Machine-learning estimates, not calculations

At the ML-estimated r2SCAN+rVV10 level, a film of PtCoO₂(01-12) on B₆P(10-11) (remark: this method failed a lab check: work of separation) shows a work per unit area to separate the interface into two free surfaces of 2.9 J/m². At the ML-estimated r2SCAN+rVV10 level, a film of Hf₂S(10-10) on LuPO₄(100) (remark: this method failed a lab check: work of separation) shows a work per unit area to separate the interface into two free surfaces of 1 J/m². At the ML-estimated r2SCAN+rVV10 level, a film of Hf₃AlN(001) on Zr₃O(11-23) shows a work per unit area to separate the interface into two free surfaces of 4.1 J/m². According to ML-estimated r2SCAN+rVV10, a film of cubic TaN(100) on cubic GaN(100) (remark: this method failed a lab check: work of separation) has a work per unit area to separate the interface into two free surfaces of 4.5 J/m². According to ML-estimated r2SCAN+rVV10, a film of PrBr₃(11-20) on BaHBr(001) has a work per unit area to separate the interface into two free surfaces of 0.3 J/m². According to ML-estimated r2SCAN+rVV10, a film of Sn(110) on CaPdF₆(11-20) (remark: this method failed a lab check: work of separation) has a work per unit area to separate the interface into two free surfaces of 2.3 J/m². At the ML-estimated r2SCAN+rVV10 level, a film of Bi₂Ru₂O₇(100) on TiS₃(001) (remark: this method failed a lab check: work of separation) shows a work per unit area to separate the interface into two free surfaces of 0.6 J/m². At the ML-estimated r2SCAN+rVV10 level, V(110) on TiO2-ended BaTiO3(001) (cubic perovskite structure) (remark: this method failed a lab check: a work of adhesion's change between two substrates) shows a reversible work per unit area to separate the interface into two free surfaces of 3.4 J/m². According to ML-estimated r2SCAN+rVV10, a film of Hf(0001) on BaO(100) (remark: this method failed a lab check: work of separation) has a work per unit area to separate the interface into two free surfaces of 1.5 J/m². According to ML-estimated r2SCAN+rVV10, a film of Hf₃AlN(001) on TbZn(110) has a work per unit area to separate the interface into two free surfaces of 2.7 J/m². According to ML-estimated r2SCAN+rVV10, a film of YAg(110) on NbSe₃(10-1) has a work per unit area to separate the interface into two free surfaces of 2.2 J/m². At the ML-estimated r2SCAN+rVV10 level, a film of Cu₃Al(021) on Zr(10-10) shows a work per unit area to separate the interface into two free surfaces of 3.3 J/m². According to ML-estimated r2SCAN+rVV10, Cmcm Y3Ge4(001) on C2/c LuNbO4(010) (remark: this method failed a lab check: work of separation) has a work per unit area to separate the interface into two free surfaces of 1.3 J/m². At the ML-estimated r2SCAN+rVV10 level, a film of TbZn(110) on ZnGa₂O₄(110) (remark: this method failed a lab check: work of separation) shows a work per unit area to separate the interface into two free surfaces of 2.8 J/m². At the ML-estimated r2SCAN+rVV10 level, the Li₂CO₃(001) (zabuyelite type)/Ce(001) interface (remark: this method failed a lab check: a work of adhesion's change between two substrates) shows a reversible work per unit area to separate the interface into two free surfaces of 0.5 J/m². At the ML-estimated r2SCAN+rVV10 level, the CoSi(001) (FeSi type)/Ir(001) interface (remark: this method has passed no lab check, and failed one on pairs that react) shows a reversible work per unit area to separate the interface into two free surfaces of 4.7 J/m².